In place of calculations or measurements, all entries below give a machine-learned model's estimate of what the named method would yield. Some random noise has been added.

Question: For an extra Ag atom between lattice sites at the interface that SiGe(001) forms with amorphous Dy0.9Si0.1O1.55 (remark: an idealized interface; a learned potential made the glass), what is the energy of segregation (dopant at the optimal interface site minus dopant in the semiconductor) in ML-estimated r2SCAN? Answer: -2.0 eV.
As for In occupying one Si site at the plane of contact between W and Si(110) (remark: an idealized interface), the interface segregation energy (lowest-energy interface site minus semiconductor bulk site) with ML-estimated r2SCAN comes out at -0.83 eV.
ML-estimated r2SCAN | the C-on-Ge substitution at the junction of alpha-FeSi2 and Ge(001) (remark: an idealized interface) | dopant segregation energy | -1.5 eV
Result for an interface between Sn (white tin) and Ge(001) containing an extra Fe atom between lattice sites (remark: an idealized interface), ML-estimated r2SCAN level, interfacial dopant segregation energy: -2.3 eV.
The ML-estimated r2SCAN functional places the dopant segregation energy (positive if the dopant prefers the semiconductor interior to every interface site) for a substitutional Se atom at the buried interface of NiSi2-covered SiGe(001) (remark: an idealized interface) at -1.24 eV.
For a system consisting of Fe at an interstitial site at the interface that Si(110) forms with YZn (remark: an idealized interface), the ML-estimated r2SCAN energy of segregation (dopant at the optimal interface site minus dopant in the semiconductor) is about -2.3 eV.
ML-estimated r2SCAN segregation energy for interstitial C at the boundary between Ge(001) and a film of YGe (remark: an idealized interface): -3.4 eV.
In the case of the N_Si substitutional defect at the junction of NbGe2 and SiGe(110) (remark: an idealized interface), the segregation energy (dopant energy at the best interface site minus that inside the semiconductor) from ML-estimated r2SCAN is -2.7 eV.
The segregation energy (energy change on moving the dopant from inside the semiconductor to its most stable interface site) that ML-estimated r2SCAN assigns to the amorphous Al0.8Y0.2O1.5/Ge(001) heterointerface hosting an interstitial Fe atom (remark: an idealized interface; a learned potential made the glass) is -1.34 eV.
